Rough figures, taken from calculations and perturbed at random

At the approximate HSE06 level, a C atom occupying an Al lattice site adjacent to an Y atom occupying an Al lattice site in alpha-Al2O3 (remark: the host may rearrange around C_Al–Y_Al(+3)) shows a binding energy (positive if they attract) (C_Al(+2) + Y_Al(+1) → C_Al–Y_Al(+3)) of 0.64 eV. According to approximate HSE06, a Ca atom occupying a Hf lattice site adjacent to the Li interstitial in baddeleyite-type HfO2 (remark: the host may rearrange around Ca_Hf(0)) has a binding energy (positive if they attract) (between neutral defects) of 4.46 eV. According to approximate HSE06, a Ti atom occupying a Hf lattice site adjacent to an Y atom occupying a Hf lattice site in monoclinic ZrHfO4 (Pc) (an ordered alloy) has a binding energy (positive if they attract) (Ti_Hf(-1) + Y_Hf(-1) → Ti_Hf–Y_Hf(-2)) of 0.01 eV. According to approximate HSE06, a Ca atom occupying a Zr lattice site adjacent to an O monovacancy in monoclinic ZrO2 (P2_1/c) (remark: the host may rearrange around Ca_Zr–v_O(+2); a lower state of Ca_Zr–v_O(+2) may be missing; the host may rearrange around Ca_Zr(0)) has a binding energy (positive if they attract) (Fermi level at the host's own trapped hole's level) of 0.81 eV. At the approximate HSE06 level, S on C's site next to S on C's site in 4H-SiC (P63mc) shows a binding energy (positive if they attract) (between neutral defects) of 0.11 eV. At the approximate HSE06 level, a Ta atom occupying a Sn lattice site adjacent to an O monovacancy in rutile SnO2 (P4_2/mnm) shows a binding energy (positive if they attract) (Fermi level at the conduction band's bottom) of -0.34 eV. According to approximate HSE06, antisite B on the N sublattice adjacent to an O atom occupying a N lattice site in h-BN (remark: B_N(+1) may not be converged) has a binding energy (positive if they attract) (Fermi level at the valence band's top) of -0.4 eV. According to approximate HSE06, a F atom occupying an O lattice site adjacent to a Zn atom occupying a Ga lattice site in monoclinic Ga2O3 has a binding energy (positive if they attract) (Fermi level at mid-gap) of 1.13 eV. According to approximate HSE06, Li on Zn's site next to a vacancy of Se in zinc-blende ZnSe (F-43m) has a binding energy (positive if they attract) (Li_Zn(-1) + v_Se(0) → Li_Zn–v_Se(-1)) of 0.73 eV. According to approximate HSE06, C on O's site next to Sn on Si's site in alpha-quartz SiO2 (P3221) (remark: C_O–Sn_Si(+2) may not be converged; the host may rearrange around C_O–Sn_Si(+2)) has a binding energy (positive if they attract) (C_O(+2) + Sn_Si(0) → C_O–Sn_Si(+2)) of 3.12 eV. At the approximate HSE06 level, F on O's site next to Si on Al's site in rhombohedral LaAlO3 (R-3c) shows a binding energy (positive if they attract) (Fermi level at the conduction band's bottom) of -0.51 eV. According to approximate HSE06, a B atom occupying a Si lattice site adjacent to the F interstitial in zinc-blende SiGe (F-43m) (an ordered alloy) (remark: B_Si–F_i can rearrange into a lower defect; B_Si(-1) can rearrange into a lower defect; F_i can rearrange into a lower defect) has a binding energy (positive if they attract) (B_Si(-1) + F_i(-1) → B_Si–F_i(-2)) of -0.37 eV. According to approximate HSE06, an Al atom occupying a Si lattice site adjacent to a B atom occupying a Si lattice site in sinoite (Si2N2O) has a binding energy (positive if they attract) (Al_Si(0) + B_Si(0) → Al_Si–B_Si(0)) of 0.5 eV. At the approximate HSE06 level, N on O's site next to interstitial H in hexagonal La2O3 (P-3m1) shows a binding energy (positive if they attract) (N_O(-1) + H_i(-1) → N_O–H_i(-2)) of -0.12 eV.